Estimates, from a fitted model

For each compound: ML-estimated formation enthalpy [eV atom⁻¹]; ML-estimated hardness [GPa]; ML-estimated bulk modulus B [GPa]
Li2Mn2H8O7, -1.5 1.87 37
TbAs5, -0.55 3.64 61
Sm6Co2Mo3O17, -2.9 9.3 160
Co2S3, -0.53 6.7 100
F13Fe3Ti, -2.8 2.96 30
Li16SbTe2HN6, -0.67 3.88 46
Hf2Cd2Si3, -0.46 5.9 110
CePt2, -1.1 5.1 160
AgH2N, 0.08 1.33 25
Cu3AsBr9, -0.48 1.12 18
La3AlN4, -1.6 8.7 120
ZnH6SO7, -1.3 1.51 37
CsH2BrO, -1.4 0.56 13
HoOs2, -0.31 8.4 220
Ho2Zr2Cr2C5, -0.63 13.5 170
YMgAgF6, -3.4 2.85 76